Crystal, Theory, Remark, Result
Mg0.125Zn0.875O/Mg0.125Cd0.125Zn0.75O on In0.3125Al0.6875N(0001), ML-HSE06+SOC, this method failed a lab check, valence band discontinuity ΔE_v (positive if higher in Mg0.125Zn0.875O) -0.05 eV
In0.375Al0.4375Ga0.1875As/In0.125Al0.875As on GaAs(001), ML-HSE06+SOC, this method failed a lab check, valence band discontinuity ΔE_v (positive if higher in In0.375Al0.4375Ga0.1875As) 0.32 eV
"interface of Al0.9375Ga0.0625As0.5625P0.4375 with AlxGa1−xSb (x = 0.5625), pseudomorphic on GaAs(001)", ML-HSE06+SOC, this method failed a lab check, valence band discontinuity ΔE_v (positive if higher in Al0.9375Ga0.0625As0.5625P0.4375) -1.59 eV
"interface of CdxMg1−xTe (x = 0.5625) with MgTe, pseudomorphic on CdTe(001)", ML-HSE06+SOC, this method failed a lab check, valence band discontinuity ΔE_v (positive if higher in Cd0.5625Mg0.4375Te) 0.38 eV
"interface of MgTe with CdSe1−xTex (x = 0.4375), pseudomorphic on CdTe(001)", ML-HSE06+SOC, this method failed a lab check, valence band discontinuity ΔE_v (positive if higher in MgTe) -0.42 eV
"interface of AlAs0.125P0.375Sb0.5 with InxAl1−xP (x = 0.9375), pseudomorphic on InP(001)", ML-HSE06+SOC, this method failed a lab check, valence band discontinuity ΔE_v (positive if higher in AlAs0.125P0.375Sb0.5) 0.39 eV
Ge/In0.5Al0.5As on In0.0625Ga0.9375As(001), ML-HSE06+SOC, this method failed a lab check, valence band discontinuity ΔE_v (positive if higher in Ge) 0.71 eV
"interface of MgxZn1−xO (x = 0.25) with Mg0.1875Cd0.1875Zn0.625O, pseudomorphic on In0.25Ga0.75N(0001)", ML-HSE06+SOC, this method failed a lab check, valence band discontinuity ΔE_v (positive if higher in Mg0.25Zn0.75O) -0.08 eV
"interface of In0.1875Al0.0625Ga0.75Sb with AlxGa1−xSb (x = 0.1875), pseudomorphic on GaSb(001)", ML-HSE06+SOC, this method failed a lab check, valence band discontinuity ΔE_v (positive if higher in In0.1875Al0.0625Ga0.75Sb) 0.12 eV
GaSb/In0.5625Ga0.4375As on InP(001), ML-HSE06+SOC, this method failed a lab check, valence band discontinuity ΔE_v (positive if higher in GaSb) 0.83 eV
"interface of GaAs with InxAl1−xP (x = 0.5625), pseudomorphic on InP(001)", ML-HSE06+SOC, this method failed a lab check, valence band discontinuity ΔE_v (positive if higher in GaAs) 0.70 eV
"interface of In0.625Ga0.375As0.9375Sb0.0625 with In0.625Al0.375As0.8125P0.1875, pseudomorphic on InP(001)", ML-HSE06+SOC, this method failed a lab check, valence band discontinuity ΔE_v (positive if higher in In0.625Ga0.375As0.9375Sb0.0625) 0.38 eV